Machine-learning estimates, not calculations

Compound, Symmetry, Case, Method, Result
3C-SiC, F-43m, Zn_Si substitutional defect adjacent to Ru at a site normally held by Si, surrogate HSE06, binding energy for Ru_Si(+2) + Zn_Si(-1) → Ru_Si–Zn_Si(+1) 1.21 eV
monoclinic HfO2, -, O_i defect as a nearest neighbour of one Mn atom in an interstitial position, ML-estimated HSE06, binding energy (positive if they attract) (Mn_i(0) + O_i(-2) → Mn_i–O_i(-2)) 0.33 eV
diamond cubic Si, Fd-3m, Cr at an interstitial site adjacent to a single Li interstitial, ML-estimated HSE06, fixed-charge binding energy (q = +2) -0.17 eV
A-type La2O3, -, Cu on La's site next to P on O's site, ML-predicted HSE06, energy gain upon Cu_La(-2) + P_O(+5) → Cu_La–P_O(+3) 3.84 eV
zinc-blende GaAs, -, substitutional Br on the As site and Be on the Ga sublattice on neighbouring sites, estimated HSE06, binding energy associated with Be_Ga(-1) + Br_As(+2) → Be_Ga–Br_As(+1) 0.84 eV
wurtzite ZnO, -, Na_Zn substitutional defect adjacent to the N interstitial, ML-HSE06, "complex binding energy, Na_Zn(-1) + N_i(+2) → Na_Zn–N_i(+1) 1.57 eV"
rutile SnO2, P42/mnm, complex of a Zr_Sn substitution and a N_i interstitial, ML-HSE06, fixed-charge binding energy (q = -1) 0.55 eV
wurtzite GaN, P63mc, extra Cu atom between lattice sites and B substituting for Ga on neighbouring sites, surrogate HSE06, binding energy for all-neutral constituents 0.83 eV
diamond (carbon), -, Al at a substitutional site neighboring a vanadium interstitial, ML-estimated HSE06, "binding energy E_b ((Al_C–vanadiumᵢ)⁺² from Al_C⁰ + vanadiumᵢ⁺², positive = bound) 2.32 eV"
tetragonal SrTiO3, -, Lu substituting for Sr paired with substitutional Cd on the Ti site at nearest-neighbour distance, surrogate HSE06, binding energy of the neutral pair 2.62 eV
β-Ga2O3, -, first-neighbour pair formed by substitutional Mo on the Ga site and Li substituting for Ga, surrogate HSE06, binding energy of the -2 complex 0.11 eV
anatase TiO2, -, C_Ti substitution next to a lutetium atom occupying a titanium site, ML-predicted HSE06, defect-pair binding energy for C_Ti(0) + Lu_Ti(+1) → C_Ti–Lu_Ti(+1) 1 eV
rock-salt MgO, -, K atom at an interstitial site beside a Ti_Mg substitution, ML-HSE06, pair binding energy at total charge +2 -0.3 eV
theta-Al2O3, -, Re substituting for Al adjacent to I occupying one O site, surrogate HSE06, stabilization energy of the pair in I_O(+1) + Re_Al(+2) → I_O–Re_Al(+3) -0.93 eV
c-BAs, -, C_B-Cu_i pair, ML-HSE06, complex binding energy with E_F at mid-gap 0.25 eV
bulk 2H-WS2, -, first-neighbour pair formed by Te substituting for S and interstitial F, ML-predicted HSE06, neutral complex dissociation energy 0.01 eV
wurtzite AlN, -, substitutional P on the N site directly beside interstitial Be, estimated HSE06, fixed-charge binding energy for P_N(0) + Be_i(0) → P_N–Be_i(0) 0.4 eV
beta-Si3N4, P63/m, lanthanum in place of one silicon atom next to an yttrium atom occupying a silicon site, surrogate HSE06, fixed-charge binding energy (q = 0) 0.81 eV
HfZrO4, Pc, "Sr replacing a Zr atom beside La on the Zr site, an ordered alloy", ML-HSE06, binding energy evaluated at mid-gap -0.28 eV
α-quartz SiO2, P3221, 1NN complex of a single P atom replacing Si with a single K interstitial, ML-estimated HSE06, stabilization energy of the pair in P_Si(+1) + K_i(+1) → P_Si–K_i(+2) -1.16 eV
baddeleyite (ZrO2), -, Ti_Zr-Cr_i complex, ML-HSE06, defect-pair binding energy for Ti_Zr(+1) + Cr_i(+3) → Ti_Zr–Cr_i(+4) 0.26 eV
zinc-blende GaP, F-43m, W at a Ga site beside Se substituting for P, estimated HSE06, fixed-charge binding energy (q = +2) -0.18 eV
InGaZnO4, P2/m, "complex of iron replacing a zinc atom and a F_i interstitial, an ordered alloy", estimated HSE06, binding energy (positive if they attract) (Fermi level at mid-gap) 0.62 eV
rutile GeO2, -, 1NN complex of La on the Ge sublattice with the F-on-O substitution, estimated HSE06, binding energy (positive if they attract) (between neutral defects) 3.93 eV